Compound & Symmetry & System & Method & Remark & Result \\
\hline
ZrSiSe–ML HfSe$_2$ interface & - & - & ML-r²SCAN+rVV10 & - & unrelaxed work of separation W$_{sep}$ 0.26 J m⁻² \\
CrTh$_3$Te$_2$ (chromium thorium telluride) & #12 & (021)-oriented surface & ML-r²SCAN+rVV10 & - & WF 3.35 eV \\
InScNaKO$_4$ & #2 & - & ML-r2SCAN meta-GGA & - & K$_0$ 103 GPa \\
Ta$_4$Sn$_5$Sb$_3$Pt$_8$Se$_3$ & #2 & ($\bar{1}$11)-oriented surface & ML-r²SCAN+rVV10 & - & γ$_{surf}$ 1.22 J m⁻² \\
AlGaN$_2$(10$\bar{1}$0) contacted by WB & - & - & ML-r²SCAN with HSE06 band edges & this method failed a lab check & n-SBH 1.75 eV \\
amorphous Si$_{0.6}$Y$_{0.29}$La$_{0.11}$O$_{1.116}$N$_{0.456}$ & - & - & ML-r2SCAN meta-GGA & a learned potential made the glass & predicted E$_g$ including tail states 3.51 eV \\
ordered Ge$_{0.4}$Sn$_{0.6}$O$_2$ & #35 & - & ML-r2SCAN meta-GGA & - & electronic part of the relative permittivity (ε$_{el}$) 4.15 \\
Ta3V2As6SeS9 & P4mm & - & ML-r²SCAN+rVV10 & - & K$_0$ 59 GPa \\
amorphous Si92Al8 oxynitride with 68% N & - & - & ML-r²SCAN+rVV10 & a learned potential made the glass & formation energy -1.60 eV atom⁻¹ \\
Ge(100) contacted by YCu$_2$ & - & - & ML-r²SCAN with HSE06 band edges & this method failed a lab check & n-SBH 0.25 eV \\
Ga$_3$Co$_2$CuSn$_2$ intermetallic & #216 & Co_Cu–Cu_Co double antisite, charge: 0 & ML-r2SCAN meta-GGA & - & formation energy of a close antisite pair 0.12 eV \\
Rb$_3$Fe$_3$MoF$_{16}$ (rubidium iron molybdenum fluoride) & #62 & - & ML-r²SCAN+U & - & effective mass of a hole (m*$_h$) 18.3 mₑ \\
Ca3TcO6 & R-3 & Tc migration by the vacancy mechanism, charge: 3, path: the easiest & ML-r²SCAN on a learned potential's paths & - & activation barrier for hopping 2.47 eV \\
amorphous 52.1Nb$_2$O$_5$·16P$_2$O$_5$·31.9ZrO$_2$ & - & - & ML-r²SCAN+rVV10 & a learned potential made the glass & density 4.07 g cm⁻³ \\
Al$_{38}$TiN$_{39}$ (aluminum titanium nitride) & #8 & neutral N monovacancy, in the nitrogen-rich limit & ML-r2SCAN meta-GGA & - & energy of formation 4.55 eV \\
TiO$_2$(100) [P4$_2$/mnm] grown on InP(110) & - & - & ML-r²SCAN+rVV10 with HSE06 band edges & - & valence band step from InP to TiO$_2$ -2.31 eV \\
SbGaO$_3$ & #2 & - & ML-HSE06 hybrid DFT & - & predicted band gap 3.58 eV \\
Rh$_2$Nb$_8$O$_{21}$ (rhodium niobium oxide) & #12 & - & ML-r2SCAN meta-GGA & - & orientation-averaged linear expansion coefficient α(300 K) 4.1 10⁻⁶/K \\
amorphous Zr55Hf24Mg21 oxynitride with 51% N & - & - & ML-r²SCAN+rVV10 & a learned potential made the glass & Young's modulus 147 GPa \\
amorphous 34.2Ta$_2$O$_5$·65.8BaO & - & - & ML-r²SCAN+rVV10 & a learned potential made the glass & formation energy -3.22 eV atom⁻¹ \\
MgGa$_2$C$_2$ (magnesium gallium carbide) & #58 & - & ML-r²SCANh & - & predicted band gap 1.90 eV \\
amorphous SiO$_2$/HfO$_2$ gate stack with 75% Dy–25% Gd oxide dipole layer & - & - & ML-r2SCAN meta-GGA & a learned potential made the glass; this method failed a lab check; the HfO2 is largely crystalline & ΔV$_T$ -0.401 V \\
BaUTiO$_6$ (barium uranium titanium oxide) & #14 & (100)-oriented surface & ML-r2SCAN meta-GGA & - & γ$_{surf}$ 0.59 J m⁻² \\
B$_2$AsP & #115 & - & ML-r2SCAN meta-GGA & - & effective mass of electrons 0.32 mₑ \\